# Values estimated by a neural network for real and hypothetical materials

Q: What does ML-r2SCAN shifted to the HSE06 gap give for YFeO3 (space group Pnma)?
A: The refractive index n (λ = 589 nm) is 2.26.

Q: What does ML-r2SCAN shifted to the HSE06 gap give for LiCuCdGeS4 (space group No. 7)?
A: The refractive index n (λ = 589 nm) is 2.54.

Task: estimate the ML-r2SCAN+rVV10 shifted to the HSE06 gap result for C5As13ClN2O2S (space group P21/m).
Answer: refractive index n (λ = 589 nm) 3.04

Q: What does ML-r2SCAN+rVV10 shifted to the HSE06 gap give for SrPS3 (space group No. 14)?
A: The refractive index n (λ = 589 nm) is 2.28.